Properties predicted by machine learning for known or invented materials:

Nb₂Co₂GaAs in P-4m2, #115 | ML-HSE06 | predicted least direct gap: 1.29 eV
Rb₂Sc₃(As₃O₁₀)(AsO₄)₂ in C2/c, #15 | ML-HSE06 | predicted least direct gap: 5.99 eV
Cs₂AuCl in Cmcm, #63 | ML-HSE06 | predicted least direct gap: 1.10 eV
Rb2CuCl2F2 in Cmce | ML-HSE06 | predicted least direct gap: 3.83 eV